Machine-learning estimates for known or invented materials:

## IrRuAu₂ (P4/mmm, tetragonal)
ML-r2SCAN results
ΔH_f: 0.24 eV/atom